Estimated by a model fitted to DFT

Within ML-r2SCAN+rVV10, hexagonal Co (0001)/AuSn (10-11) is found to have a work of separation of 2.8 J/m².

Ag(111) on TaN-ended TaN(10−11) (tungsten carbide structure) was studied in ML-r2SCAN+rVV10 (remark: this method has passed no lab check, and failed one on pairs that react), where its work of separation equals 2.1 J/m².

Within ML-r2SCAN+rVV10, Bi2Ir2O7 (100)/Hf3Te2 (001) is found to have a work of separation of 0.5 J/m².

ZrSi (001)/bcc W (110) was studied in ML-r2SCAN+rVV10, where its work of separation equals 4.2 J/m².

ThNi2 (10-11)/MgO2H2 (0001) was studied in ML-r2SCAN+rVV10 (remark: this method failed a lab check: work of separation), where its work of separation equals 0.9 J/m².

V6Si5 (010)/ScS (100) was studied in ML-r2SCAN+rVV10, where its work of separation equals 2 J/m².

Fm-3m Cu(100) on P21/m TaSe3(10-1) was studied in ML-r2SCAN+rVV10, where its work of separation equals 0.9 J/m².

Zr(0001) on PbWO4(001) (scheelite structure) was studied in ML-r2SCAN+rVV10 (remark: this method failed a lab check: a work of adhesion's change between two substrates), where its work of separation equals 2.5 J/m².

P63/mmc Mg(0001) on P6/mmm YSi2(11-20) was studied in ML-r2SCAN+rVV10, where its work of separation equals 1.2 J/m².

Within ML-r2SCAN+rVV10, Sc(0001) on Al-ended Ti2AlC(0001) (211 MAX structure) (remark: this method has passed no lab check, and failed one on pairs that react) is found to have a work of separation of 3 J/m².

NdCd (100)/ZrNi3 (10-10) was studied in ML-r2SCAN+rVV10, where its work of separation equals 3.4 J/m².

Pa (110)/Zr5Al3C (10-10) was studied in ML-r2SCAN+rVV10, where its work of separation equals 3 J/m².

Pt(111) on HfSiO4(100) (zircon structure) was studied in ML-r2SCAN+rVV10 (remark: this method failed a lab check: a work of adhesion's change between two substrates), where its work of separation equals 1 J/m².

R-3m Y2C(0001) on F-43m YPtSb(110) was studied in ML-r2SCAN+rVV10 (remark: this method failed a lab check: work of separation), where its work of separation equals 2.3 J/m².

TmMg (100)/Ti2AlN (0001) was studied in ML-r2SCAN+rVV10, where its work of separation equals 3.1 J/m².

P63/mmc Hf3Al3C5(0001) on F-43m AlP(110) was studied in ML-r2SCAN+rVV10 (remark: this method failed a lab check: work of separation), where its work of separation equals 2 J/m².

Within ML-r2SCAN+rVV10, Im-3m Ir3Ge7(110) on I4/mcm Mo5Si3(110) is found to have a work of separation of 3.5 J/m².

Al (100)/TiH2 (101) was studied in ML-r2SCAN+rVV10, where its work of separation equals 1.9 J/m².

Pnma LaYO3(100) on F-43m GaSb(110) was studied in ML-r2SCAN+rVV10, where its work of separation equals 1.3 J/m².

P63/mmc MoSe2(0001) on P-4m2 InGaSb2(100) [zincblende (110)] was studied in ML-r2SCAN+rVV10, where its work of separation equals 0.3 J/m².

Within ML-r2SCAN+rVV10, TiB2 (10-12)/cubic CsPbBr3 (100) (remark: this method failed a lab check: work of separation) is found to have a work of separation of 1.8 J/m².

Within ML-r2SCAN+rVV10, Fm-3m K2Pt(110) on Pnma Ba3GeO(010) is found to have a work of separation of 0.8 J/m².

HfC (100)/GdNbO4 (110) was studied in ML-r2SCAN+rVV10 (remark: this method failed a lab check: work of separation), where its work of separation equals 1.1 J/m².

Within ML-r2SCAN+rVV10, P-3m1 SrMg2Sb2(10-11) on P-421m AgYTe2(101) is found to have a work of separation of 0.5 J/m².